WNiP2 (space group P63/mmc) by ML-DFT (r2SCAN) (remark: without LO-TO splitting) -> maximum zone-center phonon frequency (no LO-TO splitting) 426 cm⁻¹
tetragonal Ca3ZnS4 (space group #137) by ML-HSEsol (remark: without LO-TO splitting) -> maximum zone-center phonon frequency (no LO-TO splitting) 339 cm⁻¹
cubic AgIn5Te8 (space group #216) by ML-DFT (r2SCAN) (remark: without LO-TO splitting) -> maximum zone-center phonon frequency (no LO-TO splitting) 178 cm⁻¹
monoclinic Gd3YRh4O12 (space group #12) by ML-DFT (r2SCAN) (remark: without LO-TO splitting) -> maximum zone-center phonon frequency (no LO-TO splitting) 641 cm⁻¹
monoclinic La31SnO32Se8S16 (space group #8) by ML-DFT (r2SCAN) (remark: without LO-TO splitting) -> maximum zone-center phonon frequency (no LO-TO splitting) 581 cm⁻¹
CuCrS2 (space group P63mc) by ML-r2SCAN+rVV10 (remark: without LO-TO splitting) -> maximum zone-center phonon frequency (no LO-TO splitting) 411 cm⁻¹
triclinic PoCrO4 (space group #2) by ML-r2SCAN+U (remark: without LO-TO splitting) -> maximum zone-center phonon frequency (no LO-TO splitting) 736 cm⁻¹
tetragonal Ag2SiGeS4 (space group #82) by ML-r2SCANh (remark: without LO-TO splitting) -> maximum zone-center phonon frequency (no LO-TO splitting) 496 cm⁻¹
Co8OsS8 (space group Fm-3m) by ML-DFT (r2SCAN) (remark: without LO-TO splitting) -> maximum zone-center phonon frequency (no LO-TO splitting) 462 cm⁻¹
tetragonal LuBi2O4F (space group #123) by ML-DFT (r2SCAN) (remark: without LO-TO splitting) -> maximum zone-center phonon frequency (no LO-TO splitting) 564 cm⁻¹
monoclinic BeAg6Ir2Se6S2 (space group #3) by ML-DFT (r2SCAN) (remark: without LO-TO splitting) -> maximum zone-center phonon frequency (no LO-TO splitting) 552 cm⁻¹
triclinic Cs2Mg(H2V2O7)2·2H2O (space group #2) by ML-DFT (r2SCAN) (remark: without LO-TO splitting) -> maximum zone-center phonon frequency (no LO-TO splitting) 3548 cm⁻¹
tetragonal AuZn2 (space group #139) by ML-DFT (r2SCAN) (remark: without LO-TO splitting) -> maximum zone-center phonon frequency (no LO-TO splitting) 187 cm⁻¹
monoclinic cobalt metagermanate (space group #15) by ML-r2SCAN+U (remark: without LO-TO splitting) -> maximum zone-center phonon frequency (no LO-TO splitting) 842 cm⁻¹
K2RbAl3Ag6F18 (space group P4mm) by ML-DFT (r2SCAN) (remark: without LO-TO splitting) -> maximum zone-center phonon frequency (no LO-TO splitting) 651 cm⁻¹
orthorhombic Be2VN3 (space group #36) by ML-DFT (r2SCAN) (remark: without LO-TO splitting) -> maximum zone-center phonon frequency (no LO-TO splitting) 940 cm⁻¹
triclinic Ca3Al3N5 (space group #2) by ML-DFT (r2SCAN) (remark: without LO-TO splitting) -> maximum zone-center phonon frequency (no LO-TO splitting) 823 cm⁻¹
hexagonal Y3Be2AgGe2S11 (space group #173) by ML-DFT (r2SCAN) (remark: without LO-TO splitting) -> maximum zone-center phonon frequency (no LO-TO splitting) 548 cm⁻¹
monoclinic Rb2MgGeS4 (space group #7) by ML-r2SCAN+rVV10 (remark: without LO-TO splitting) -> maximum zone-center phonon frequency (no LO-TO splitting) 428 cm⁻¹
rhombohedral Zr3Au4 (space group #148) by ML-DFT (r2SCAN) (remark: without LO-TO splitting) -> maximum zone-center phonon frequency (no LO-TO splitting) 184 cm⁻¹
monoclinic C18H12N6O4Sr (space group #5) by ML-r2SCAN+rVV10 (remark: without LO-TO splitting) -> maximum zone-center phonon frequency (no LO-TO splitting) 3469 cm⁻¹
ZrTiCo2 (space group Fm-3m) by ML-DFT (r2SCAN) (remark: without LO-TO splitting) -> maximum zone-center phonon frequency (no LO-TO splitting) 241 cm⁻¹
monoclinic Mg2Ti3O8 (space group #14) by ML-r2SCANh (remark: without LO-TO splitting) -> maximum zone-center phonon frequency (no LO-TO splitting) 768 cm⁻¹
orthorhombic Ca2TaN3 (space group #36) by ML-DFT (r2SCAN) (remark: without LO-TO splitting) -> maximum zone-center phonon frequency (no LO-TO splitting) 848 cm⁻¹
MgCuAu2 (space group Cmcm) by ML-DFT (r2SCAN) (remark: without LO-TO splitting) -> maximum zone-center phonon frequency (no LO-TO splitting) 236 cm⁻¹
Na8Pd4TeS7 (space group P1) by ML-DFT (r2SCAN) (remark: without LO-TO splitting) -> maximum zone-center phonon frequency (no LO-TO splitting) 332 cm⁻¹
monoclinic Rb3Fe2O7Br (space group #7) by ML-DFT (r2SCAN) (remark: without LO-TO splitting) -> maximum zone-center phonon frequency (no LO-TO splitting) 934 cm⁻¹
Y7CoO12 (space group R-3) by ML-r2SCAN+rVV10 (remark: without LO-TO splitting) -> maximum zone-center phonon frequency (no LO-TO splitting) 609 cm⁻¹
triclinic AcSc2BiW2O12 (space group #2) by ML-DFT (r2SCAN) (remark: without LO-TO splitting) -> maximum zone-center phonon frequency (no LO-TO splitting) 849 cm⁻¹
Mg2ScVO6 (space group Fm-3m) by ML-DFT (r2SCAN) (remark: without LO-TO splitting) -> maximum zone-center phonon frequency (no LO-TO splitting) 801 cm⁻¹
L21 Cu2ZrIn by ML-DFT (r2SCAN) (remark: without LO-TO splitting) -> maximum zone-center phonon frequency (no LO-TO splitting) 190 cm⁻¹
rhombohedral PuYbTi2 (space group #166) by ML-DFT (r2SCAN) (remark: without LO-TO splitting) -> maximum zone-center phonon frequency (no LO-TO splitting) 221 cm⁻¹